Estimates for ideal, clean interfaces

Formula & Theory & Remark & Work of separation W$_{sep}$ [J/m^2] \\
\hline
P63/mmc ScTe(10-13) on R-3m RbTmS2(0001) & ML-r²SCAN+rVV10 & this method failed a lab check: work of separation & 0.43 \\
NaTmS$_{2}$(10$\bar{1}$4) on top of cubic CdS(110) & ML-r²SCAN+rVV10 & - & 0.64 \\
SmRh(100) on top of TaNi$_{2}$(001) & ML-r²SCAN+rVV10 & - & 4.26 \\
AlGaAs$_{2}$(001) [zincblende (100)] on top of PrOBr(001) & ML-r²SCAN+rVV10 & - & 0.39 \\
Pnma Sb2Se3(100) on R-3m CuCrO2(1-102) & ML-r²SCAN+rVV10 & - & 0.54 \\
Ti$_{9}$Se$_{2}$(010) on top of In(110) & ML-r²SCAN+rVV10 & - & 1.84 \\
ScSe(100) on top of VP(10$\bar{1}$0) & ML-r²SCAN+rVV10 & - & 1.39 \\
Nb$_{3}$Sn(111) on top of V$_{2}$GaC(0001) & ML-r²SCAN+rVV10 & - & 4.39 \\
Pmmn Ag3Sn(001) on Im-3m W(100) & ML-r²SCAN+rVV10 & - & 3.43 \\
Pm-3n Nb3Te(110) on Fd-3m LaRh2(100) & ML-r²SCAN+rVV10 & - & 4.3 \\
IrO$_{2}$(100) on top of SrMg$_{2}$N$_{2}$(0001) & ML-r²SCAN+rVV10 & this method failed a lab check: work of separation & 2.06 \\
BiF$_{3}$(010) on top of GaF$_{3}$(01$\bar{1}$2) & ML-r²SCAN+rVV10 & - & 0.75 \\
HfB$_{2}$(0001) on top of Mo$_{2}$B(001) & ML-r²SCAN+rVV10 & - & 6.01 \\
Pt(111)–TaN-terminated TaN(11$\bar{2}$1) (ε-TaN structure) interface & ML-r²SCAN+rVV10 & this method has passed no lab check, and failed one on pairs that react & 3.84 \\
P6/mmm ZrB2(0001) on Pm-3m ScPd3(111) & ML-r²SCAN+rVV10 & - & 4.49 \\
MoB$_{2}$(10$\bar{1}$4) on top of tetragonal BaTiO$_{3}$(100) & ML-r²SCAN+rVV10 & this method failed a lab check: work of separation & 1.65 \\